At the ML-r²SCAN+rVV10 shifted to the HSE06 gap level, AgLaCaTeSe₂ [Cmcm] shows a coefficient of direct absorption for 589 nm light of 0.2 per μm.
According to ML-r²SCAN+U shifted to the HSE06 gap, the magnesium molybdenum fluoride MgMoF₆ [C2/m] has a coefficient of direct absorption for 589 nm light of 0.0 per μm.
According to ML-r²SCAN+U shifted to the HSE06 gap, the osmium cobalt vanadium oxide OsCoV₄O₁₂ [Cc] has a coefficient of direct absorption for 589 nm light of 9.6 per μm.
At the ML-r²SCAN+U shifted to the HSE06 gap level, the magnesium copper fluoride MgCu₂F₆ [P4₂/mnm] shows a coefficient of direct absorption for 589 nm light of 0.0 per μm.
According to ML-r²SCAN+U shifted to the HSE06 gap, Li8Ti4O11 [P1] has a coefficient of direct absorption for 589 nm light of 10.1 per μm.
At the ML-r²SCAN shifted to the HSE06 gap level, the yttrium silver fluoride YAgF₄ [Cmmm] shows a coefficient of direct absorption for 589 nm light of 0.0 per μm.
At the ML-r²SCAN shifted to the HSE06 gap+SOC level, Y₂NaS₃F [P2₁/m] shows a coefficient of direct absorption for 589 nm light of 0.0 per μm.
According to ML-r²SCAN+rVV10 shifted to the HSE06 gap, C2H6I3InSe [Cccm] has a coefficient of direct absorption for 589 nm light of 0.0 per μm.
According to ML-r²SCAN+rVV10 shifted to the HSE06 gap, C14H10Cl3NAs4 [C2] has a coefficient of direct absorption for 589 nm light of 0.0 per μm.
At the ML-r²SCAN+rVV10 shifted to the HSE06 gap level, Si₂H₁₆C₁₄Br₆O₃ [P1] shows a coefficient of direct absorption for 589 nm light of 0.0 per μm.
According to ML-r²SCAN shifted to the HSE06 gap, LiGdS2 [R-3m] has a coefficient of direct absorption for 589 nm light of 0.0 per μm.
According to ML-r²SCAN+rVV10 shifted to the HSE06 gap, C₁₀H₈Cl₂O₄ [P2₁] has a coefficient of direct absorption for 589 nm light of 0.0 per μm.
According to ML-r²SCAN shifted to the HSE06 gap, the sodium neptunium iodide Na₂NpI₆ [P3̄1m] has a coefficient of direct absorption for 589 nm light of 1.1 per μm.
At the ML-r²SCAN+rVV10 shifted to the HSE06 gap level, ordered CsCaI₂.₆₂₅Br₀.₃₇₅ [Cm] shows a coefficient of direct absorption for 589 nm light of 0.0 per μm.
According to ML-r²SCAN+rVV10 shifted to the HSE06 gap, PaNaOCl₄ [C2/m] has a coefficient of direct absorption for 589 nm light of 0.0 per μm.
According to ML-r²SCAN+U shifted to the HSE06 gap, NiNbMnTiO₇ [C2/m] has a coefficient of direct absorption for 589 nm light of 0.0 per μm.